Estimates from a network trained on simulations for real and hypothetical materials (not simulated directly).

We ran ML-DFT-HSE06 on Rb3Mo2Br9 [P63/mmc, no. 194] and found that its high-frequency dielectric constant ε_∞ is 3.39.